Crystal, Symmetry, System, Theory, Remark, Result
MgCu9Sn2(100) surface, P4/mbm, -, ML-r²SCAN, -, γ_surf 1.21 J/m2
amorphous Si36As26S27Te11, -, -, ML-r²SCAN+rVV10, a learned potential made the glass, ΔE_form -0.17 eV atom⁻¹
CaB2O4, Pnma, T/K = 300, ML-r²SCAN, -, lattice thermal conductivity κ_pure of isotopically pure material 7.7 W m-1 K-1
amorphous Ga27Sb33Se24S16, -, -, ML-r²SCAN with HSE06's shift, a learned potential made the glass; this method failed a lab check, estimated optical gap E_opt from Tauc extrapolation 0.75 eV
interface of InGaAs (In content 93.75%) with In0.25Al0.75As0.25Sb0.75 on a (001) InSb substrate, -, -, ML-HSE06 with spin–orbit coupling, this method failed a lab check, conduction band step from In0.9375Ga0.0625As to In0.25Al0.75As0.25Sb0.75 1.24 eV
InAlP2 (110) contacted by TaC, -, -, ML-r²SCAN, -, interfacial energy 1.11 J/m2
V18Ni3PdPt2O55, P1, -, ML-r²SCAN+U, without LO-TO splitting, top zone-centre optical mode 1036 1/cm
NiLaTi4O10, Amm2, T/K = 300, ML-r²SCAN+U, -, lattice thermal conductivity κ_pure of isotopically pure material 4.3 W m-1 K-1